Compound & Symmetry & Case & Method & Remark & Result \\
\hline
Mn$_{12}$SiP$_3$ & #156 & - & ML-r²SCAN & - & incompressibility 89 GPa \\
SnAu$_2$SrGe & #129 & (001) surface plane & ML-r²SCAN & - & E$_{vac}$ − E$_F$ 4.4 eV \\
MgBa$_5$As$_2$S$_2$O$_9$ & #123 & - & ML-QSGW & - & predicted bandgap 3.6 eV \\
Ga$_2$MgH$_8$ & #164 & - & ML-r²SCAN & - & effective mass of a hole (m*$_h$) 1.4 m_0 \\
Ta$_7$GdO$_{19}$ & #188 & (11$\bar{2}$0) surface plane & ML-r²SCAN & - & valence band maximum below the vacuum level 7.3 eV \\
amorphous scandium-carbon-nitrogen-hydrogen (25 at.% Sc, 51 at.% C, 12 at.% N and 12 at.% H, mass density 2.777 g cm⁻³) & - & - & ML-r²SCAN+rVV10 & a learned potential made the glass & Young's modulus 286 GPa \\
tetratantalum hafnium pentacarbide & #87 & - & ML-r²SCAN & - & predicted bandgap 0.0 eV \\
NbAcBa$_2$O$_6$ & #225 & - & ML-r²SCAN & - & electronic part of the relative permittivity at the r²SCAN level 4.3 \\
Sc4NiInGa2 & P-62m & - & ML-r²SCAN & - & plasma frequency 3.3 eV \\
Bi$_2$CaS$_4$ & #166 & (0001) surface plane & ML-r²SCAN & - & valence band maximum below the vacuum level 6.7 eV \\
Na3InF6 & P21/c & interstitial F & ML-HSE & further charges may be stable & (-/0) acceptor level above the valence band 2.3 eV \\
monolayer PdSe2 on ZrC(100) & - & - & ML-r²SCAN+rVV10 & - & work of separation without relaxation 1.3 J/m2 \\